Within ML-DFT (r2SCAN), cubic MnSi(110) (P213) is found to have a directionally averaged tensile surface stress of 1.17 N/m.
Within ML-DFT (r2SCAN), the (11-20) surface of Sr3VCeO6 (R-3c) is found to have a directionally averaged tensile surface stress of 0.48 N/m.
monoclinic Rh2CaF8(110) (C2/m) was studied in ML-r2SCAN+rVV10, where its directionally averaged tensile surface stress equals 0.21 N/m.
tetragonal In4Al4Zn5(100) (I4/m) was studied in ML-DFT (r2SCAN), where its directionally averaged tensile surface stress equals 1.14 N/m.
tetragonal FeZn2Ta4Zr4(100) (P4/m) was studied in ML-DFT (r2SCAN), where its directionally averaged tensile surface stress equals 1.77 N/m.
Within ML-DFT (r2SCAN), the (001) surface of Pr2ZrO5 (Pnma) is found to have a directionally averaged tensile surface stress of 1.44 N/m.
monoclinic In2Sr3O6(001) (P21/m) was studied in ML-DFT (r2SCAN), where its directionally averaged tensile surface stress equals 0.29 N/m.
Within ML-DFT (r2SCAN), orthorhombic GaPt2Y6(001) (Immm) is found to have a directionally averaged tensile surface stress of 0.58 N/m.
monoclinic Ag2CdK13P7(10-1) (P21) was studied in ML-r2SCAN+rVV10, where its directionally averaged tensile surface stress equals 0.24 N/m.
Within ML-DFT (r2SCAN), HoD3-type TbH3(10-10) is found to have a directionally averaged tensile surface stress of 0.27 N/m.
Within ML-DFT (r2SCAN), the (010) surface of CuSb2 (P21/c) is found to have a directionally averaged tensile surface stress of 0.36 N/m.
tetragonal Zn4Zr(101) (I4/mmm) was studied in ML-DFT (r2SCAN), where its directionally averaged tensile surface stress equals 1.07 N/m.
tetragonal AuSc8(110) (I4/mmm) was studied in ML-DFT (r2SCAN), where its directionally averaged tensile surface stress equals 0.81 N/m.
Within ML-DFT (r2SCAN), the (010) surface of ZnBe2Se3 (C2) is found to have a directionally averaged tensile surface stress of 0.27 N/m.
Within ML-DFT (r2SCAN), cubic CdCo(111) (Pm-3m) is found to have a directionally averaged tensile surface stress of 1.07 N/m.
Within ML-DFT (r2SCAN), orthorhombic FeMoP(100) (Pnma) is found to have a directionally averaged tensile surface stress of 0.21 N/m.
cubic Al5Y3O12(110) (Ia-3d) was studied in ML-DFT (r2SCAN), where its directionally averaged tensile surface stress equals -0.68 N/m.
rhombohedral TlI2(0001) (R-3m) was studied in ML-r2SCAN+U+rVV10, where its directionally averaged tensile surface stress equals 0.02 N/m.
monoclinic MgLuO5P(100) (P21/c) was studied in ML-DFT (r2SCAN), where its directionally averaged tensile surface stress equals 1.17 N/m.
Within ML-DFT (r2SCAN), triclinic BaP8(-121) (P-1) is found to have a directionally averaged tensile surface stress of 0.51 N/m.
Within ML-r2SCAN+rVV10, the (010) surface of ZnSb2 (Pna21) is found to have a directionally averaged tensile surface stress of 0.19 N/m.
trigonal K2N2F18B12(01-11) (P-3m1) was studied in ML-r2SCAN+rVV10, where its directionally averaged tensile surface stress equals 0.04 N/m.
Within ML-DFT (r2SCAN), the (101) surface of Al2MoO6 (P42/mnm) is found to have a directionally averaged tensile surface stress of -1.90 N/m.
The (10-14) surface of Gd4HSe3N5 (R-3) was studied in ML-r2SCAN+rVV10, where its directionally averaged tensile surface stress equals 0.73 N/m.